Estimates for ideal, clean interfaces

{"compound": "film of MoP(10-11) on BaSnO3(100)", "method": "ML-estimated r2SCAN+rVV10", "remark": "this method failed a lab check: work of separation", "W_sep [J/m^2]": 2.19}
{"compound": "P-3m1 Ta2C(0001) on Fm-3m Ca(110)", "method": "ML-estimated r2SCAN+rVV10", "W_sep [J/m^2]": 1.91}
{"compound": "film of CuAl(10-1) on Ru5Si3(100)", "method": "ML-estimated r2SCAN+rVV10", "W_sep [J/m^2]": 4.54}
{"compound": "film of ZrNi3(10-10) on Ni3B(001)", "method": "ML-estimated r2SCAN+rVV10", "W_sep [J/m^2]": 4.95}
{"compound": "film of SrGa4(101) on CoSn2(101)", "method": "ML-estimated r2SCAN+rVV10", "W_sep [J/m^2]": 1.48}
{"compound": "film of Sr2Ru3O10(10-1) on CrB4(100)", "method": "ML-estimated r2SCAN+rVV10", "W_sep [J/m^2]": 4.42}
{"compound": "P4/mmm PdHg(110) on P4/mmm CoPt(101)", "method": "ML-estimated r2SCAN+rVV10", "W_sep [J/m^2]": 2.56}
{"compound": "Fm-3m Ag(100) on P6/mmm CoSn(10-10)", "method": "ML-estimated r2SCAN+rVV10", "W_sep [J/m^2]": 2.1}
{"compound": "film of NbAs2(10-1) on Y2SiO5(20-1)", "method": "ML-estimated r2SCAN+rVV10", "remark": "this method failed a lab check: work of separation", "W_sep [J/m^2]": 0.88}
{"compound": "film of MgTa2O6(100) on tetragonal BaTiO3(100)", "method": "ML-estimated r2SCAN+rVV10", "W_sep [J/m^2]": 1.04}
{"compound": "P63/mmc Li3As(0001) on P-3m1 MgBr2(0001)", "method": "ML-estimated r2SCAN+rVV10", "W_sep [J/m^2]": 0.26}
{"compound": "film of SrZn2As2(10-11) on BaSnO3(100)", "method": "ML-estimated r2SCAN+rVV10", "W_sep [J/m^2]": 1.59}
{"compound": "film of Er(10-11) on KYS2(0001)", "method": "ML-estimated r2SCAN+rVV10", "remark": "this method failed a lab check: work of separation", "W_sep [J/m^2]": 0.61}
{"compound": "film of Sc5Ge3(0001) on TiTe2(0001)", "method": "ML-estimated r2SCAN+rVV10", "W_sep [J/m^2]": 1.68}
{"compound": "P42/mnm TaO2(110) on P4/nmm LaOCl(001)", "method": "ML-estimated r2SCAN+rVV10", "remark": "this method failed a lab check: work of separation", "W_sep [J/m^2]": 0.66}
{"compound": "P-421c Pd4Se(001) on Pm-3n V3Sb(100)", "method": "ML-estimated r2SCAN+rVV10", "W_sep [J/m^2]": 4.33}